Machine-learning estimates, not calculations

At the ML-predicted r2SCAN level, interstitial Ni carrying total charge +2 in BAs in F-43m (zinc-blende) shows an activation energy for migration of 1.68 eV.